Surrogate-model predictions

formula & functional & remark & work of separation [J/m²] \\
\hline
film of Cu(111) on Ti-terminated Ti3SiC2(0001) (312 MAX structure) & estimated r²SCAN+rVV10 & this method has passed no lab check, and failed one on pairs that react & 4.14 \\
Y2BiO2(101) on LiTl(110) & estimated r²SCAN+rVV10 & - & 1.04 \\
ZnGa2O4(100) on ZnSe(100) & estimated r²SCAN+rVV10 & - & 1.72 \\
Pt3Si(110) on Ag2F(10-10) & estimated r²SCAN+rVV10 & - & 2.04 \\
Cu3Al(100) on SrHg(110) & estimated r²SCAN+rVV10 & - & 1.93 \\
TaGe2(10-11) on Pt2Te3(0001) & estimated r²SCAN+rVV10 & - & 0.9 \\
VB(001) on DyH2(111) & estimated r²SCAN+rVV10 & - & 2.66 \\
PtCoO2(0001) on Na2S(111) & estimated r²SCAN+rVV10 & this method failed a lab check: work of separation & 1.24 \\